# Approximate values from a learned model for known or invented materials (not first-principles results)

When triclinic GdSO4Cl [P-1] (absolute temperature 300 K) is calculated with ML-DFT-r2SCAN, the frequency below which heat is carried (50%) is 44.2 cm-1.

When trigonal TaZr3MgRb6SbO15 [P-31c] (absolute temperature 300 K) is calculated with ML-DFT-r2SCAN, the frequency below which heat is carried (50%) is 54.2 cm-1.

We ran ML-DFT-r2SCAN on LiZrPtAl [F-43m] (at 300 K) and found that its frequency below which heat is carried (50%) is 63.8 cm-1.

We ran ML-DFT-r2SCAN on TlSiH2C4Se [P-1] (at 300 K) and found that its frequency below which heat is carried (50%) is 89.4 cm-1.

When monoclinic Ga2CaSiO6 [C2/c] (absolute temperature 300 K) is calculated with ML-DFT-r2SCAN, the frequency below which heat is carried (50%) is 62.3 cm-1.

When Dy3CsSiS7 [P63] (at 300 K) is calculated with ML-DFT-r2SCAN, the frequency below which heat is carried (50%) is 34.4 cm-1.

When monoclinic CaSbMoFeO6 [Pc] (absolute temperature 300 K) is calculated with ML-r²SCAN+U, the frequency below which heat is carried (50%) is 55.3 cm-1.

When monoclinic GdCa2SbS6 [P21/c] (absolute temperature 300 K) is calculated with ML-DFT-r2SCAN, the frequency below which heat is carried (50%) is 45.4 cm-1.

We ran ML-DFT-r2SCAN on CaSm2YBO8 [P21/m] (at 300 K) and found that its frequency below which heat is carried (50%) is 56.0 cm-1.

When monoclinic BeYKF6 [P21/m] (absolute temperature 300 K) is calculated with ML-DFT-r2SCAN, the frequency below which heat is carried (50%) is 54.7 cm-1.

We ran ML-DFT-r2SCAN on monoclinic NbCrO4 [P2/c] (absolute temperature 300 K) and found that its frequency below which heat is carried (50%) is 91 cm-1.

We ran ML-DFT-r2SCAN on monoclinic OsLa2NaO6 [P21/c] (absolute temperature 300 K) and found that its frequency below which heat is carried (50%) is 47.8 cm-1.